Estimates, from a fitted model

For each compound: ML-estimated lattice constant a [Å]; ML-estimated Young's modulus [GPa]; ML-estimated rigidity modulus [gigapascals]
CaBaBO3F (P-6): 6.43, 86, 32.8
Sr0.84La0.16VO3 (Pm-3m): 4.573, 225, 91
Cs2TiAg2O4 (P4_2/mcm): 6.177, 41.4, 15.7
Na1.2K0.8TiGeO5 (P4/nmm): 7.01, 99, 38.5
Gd0.07Ce0.93Ni3 (P6_3/mmc): 5.359, 120, 43.6
NiPtF4 (P4/mcc): 4.880, 85, 32.4
FeNiMo3S8 (P6_3mc): 7.08, 111, 43.2
Ru1.63Cr0.37O3 (R-3c): 5.747, 242, 92
Ni4Bi5.06Ge6.94 (Im-3): 7.67, 87, 32.1
PrIrPO (P4/nmm): 4.033, 154, 60
Ba0.23Sr0.77TiO3 (P4mm): 3.913, 224, 91
BaTi2ZnO6 (R-3): 5.593, 155, 58
RhAl5 (I4/mcm): 7.84, 158, 62
BI12O6 (R-3): 11.25, 19.0, 7.4
PtBiCl (F-43m): 7.46, 34.2, 12.5
Rb2NaMnCl6 (Fm-3m): 9.38, 25.3, 10.1
DyFe0.86Mn1.14 (Fd-3m): 7.37, 99, 38.9
LiFe0.45Mn1.55O4 (Fd-3m): 8.42, 138, 56
Eu31Si20 (I4/mcm): 8.31, 61, 25.5
TlCu3P4O12 (Im-3): 10.01, 62, 24.3
GeCoCr4O8 (Fd-3m): 8.58, 227, 88
MnRu (P63/mmc): 2.920, 271, 105
Ba3Cd2Ge3O12 (I4_1/a): 8.32, 90, 34.7
HgBi2F8 (P4/mcc): 6.56, 62, 23.9